{"compound": "amorphous Si40B29Ge25P6 oxide", "method": "ML-r2SCAN+rVV10", "remark": "a learned potential made the glass", "material density [g/cc]": 2.56}
{"compound": "a-Mo0.21Te0.38Se0.41", "method": "ML-r2SCAN+rVV10", "remark": "a learned potential made the glass", "material density [g/cc]": 5.33}
{"compound": "a-Ti0.44Ta0.32Hf0.24O2.16", "method": "ML-r2SCAN+rVV10", "remark": "a learned potential made the glass", "material density [g/cc]": 6.65}
{"compound": "amorphous Ti53W23Zr24", "method": "ML-r2SCAN meta-GGA", "remark": "a learned potential made the glass", "material density [g/cc]": 8.11}
{"compound": "amorphous Hf68Al19Ge13 oxide", "method": "ML-r2SCAN+rVV10", "remark": "a learned potential made the glass", "material density [g/cc]": 7.89}
{"compound": "a-Si0.5P0.5O2.25", "method": "ML-r2SCAN+rVV10", "remark": "a learned potential made the glass", "material density [g/cc]": 2.40}
{"compound": "Ni0.85Al0.06Si0.09 amorphous alloy", "method": "ML-r2SCAN meta-GGA", "remark": "a learned potential made the glass", "material density [g/cc]": 8.24}
{"compound": "Al0.64Zr0.36 amorphous alloy", "method": "ML-r2SCAN meta-GGA", "remark": "a learned potential made the glass", "material density [g/cc]": 4.64}
{"compound": "a-Fe0.32Si0.05B0.13P0.5", "method": "ML-r2SCAN meta-GGA", "remark": "a learned potential made the glass", "material density [g/cc]": 4.93}
{"compound": "a-Si0.62Zr0.13Ca0.13Sn0.12O1.87", "method": "ML-r2SCAN+rVV10", "remark": "a learned potential made the glass", "material density [g/cc]": 3.24}
{"compound": "W0.6In0.14Ti0.05Si0.21 amorphous alloy", "method": "ML-r2SCAN meta-GGA", "remark": "a learned potential made the glass", "material density [g/cc]": 13.67}
{"compound": "Ta0.83Si0.17 amorphous alloy", "method": "ML-r2SCAN meta-GGA", "remark": "a learned potential made the glass", "material density [g/cc]": 14.73}
{"compound": "a-Ge0.12Te0.76Se0.12", "method": "ML-r2SCAN+rVV10", "remark": "a learned potential made the glass", "material density [g/cc]": 5.40}
{"compound": "amorphous Ge34Se49S17", "method": "ML-r2SCAN+rVV10", "remark": "a learned potential made the glass", "material density [g/cc]": 3.83}
{"compound": "amorphous As51Y34Si15 oxide", "method": "ML-r2SCAN+rVV10", "remark": "a learned potential made the glass", "material density [g/cc]": 4.36}
{"compound": "a-Ca0.18Sb0.18Te0.38Se0.26", "method": "ML-r2SCAN+rVV10", "remark": "a learned potential made the glass", "material density [g/cc]": 5.10}
{"compound": "amorphous Ga38Al35Zn20In7 oxide", "method": "ML-r2SCAN+rVV10", "remark": "a learned potential made the glass", "material density [g/cc]": 4.64}
{"compound": "Fe0.7B0.09P0.21 amorphous alloy", "method": "ML-r2SCAN meta-GGA", "remark": "a learned potential made the glass", "material density [g/cc]": 6.91}
{"compound": "a-Ge0.13As0.11Se0.76", "method": "ML-r2SCAN+rVV10", "remark": "a learned potential made the glass", "material density [g/cc]": 4.23}
{"compound": "a-B0.53Si0.26Ge0.17P0.04O1.755", "method": "ML-r2SCAN+rVV10", "remark": "a learned potential made the glass", "material density [g/cc]": 2.33}
{"compound": "amorphous Zn52Ga28W20 oxide", "method": "ML-r2SCAN+rVV10", "remark": "a learned potential made the glass", "material density [g/cc]": 5.75}
{"compound": "amorphous boron aluminum zirconium silicon oxynitride (Al/(B+Al+Zr+Si) = 0.15, Zr/(B+Al+Zr+Si) = 0.1, Si/(B+Al+Zr+Si) = 0.05, N/(N+O) = 0.5)", "method": "ML-r2SCAN+rVV10", "remark": "a learned potential made the glass", "material density [g/cc]": 2.68}
{"compound": "a-Ga0.55In0.45Ox", "method": "ML-r2SCAN+rVV10", "remark": "a learned potential made the glass", "material density [g/cc]": 6.05}
{"compound": "amorphous Si66B20Y14 oxide", "method": "ML-r2SCAN+rVV10", "remark": "a learned potential made the glass", "material density [g/cc]": 2.61}
{"compound": "a-In–Te (25 at.% In and 75 at.% Te)", "method": "ML-r2SCAN+rVV10", "remark": "a learned potential made the glass", "material density [g/cc]": 5.75}
{"compound": "a-Ge0.06Sb0.44Se0.5", "method": "ML-r2SCAN+rVV10", "remark": "a learned potential made the glass", "material density [g/cc]": 5.29}
{"compound": "amorphous Fe59Al21Ti20 oxynitride with 28% N", "method": "ML-r2SCAN+rVV10", "remark": "a learned potential made the glass", "material density [g/cc]": 4.57}
{"compound": "amorphous Li62Mg18Zr13Si7 oxynitride with 15% N", "method": "ML-r2SCAN+rVV10", "remark": "a learned potential made the glass", "material density [g/cc]": 3.10}
{"compound": "amorphous Zr82Al10Ta8 oxide", "method": "ML-r2SCAN+rVV10", "remark": "a learned potential made the glass", "material density [g/cc]": 5.60}
{"compound": "Zr0.56Ti0.38Hf0.06 amorphous alloy", "method": "ML-r2SCAN meta-GGA", "remark": "a learned potential made the glass", "material density [g/cc]": 6.33}
{"compound": "a-Zn0.22As0.17Te0.13Se0.48", "method": "ML-r2SCAN+rVV10", "remark": "a learned potential made the glass", "material density [g/cc]": 4.78}
{"compound": "Fe0.53Sc0.09B0.38 amorphous alloy", "method": "ML-r2SCAN meta-GGA", "remark": "a learned potential made the glass", "material density [g/cc]": 6.18}